Rough figures, taken from calculations and perturbed at random

Barium at the hafnium position next to carbon at the oxygen position (Ba_{Hf}–C_{O}) in monoclinic hafnium(IV) oxide in P21/c, No. 14 was studied in approximate HSE06 (remark: the host may rearrange around Ba_Hf–C_O(+6); Ba_Hf–C_O(+6) may not be converged; the host may rearrange around Ba_Hf–C_O(+4); Ba_Hf–C_O(+4) may not be converged), where its (6+/4+) thermodynamic transition level below the conduction band edge equals 5.42 eV.

Within approximate HSE06, fluorine at the oxygen position (F_{O}) in theta-aluminum(III) oxide in C2/m, No. 12 is found to have a (+/-) thermodynamic transition level below the conduction band edge of 0.31 eV.

Within approximate HSE06, carbon at the oxygen position next to niobium at the zirconium position (C_{O}–Nb_{Zr}) in monoclinic zirconium(IV) oxide is found to have a binding energy of the complex (energy cost of separating the pair) for (C_{O}–Nb_{Zr})²⁻ formed from C_{O}²⁻ + Nb_{Zr}⁰ of 0.34 eV.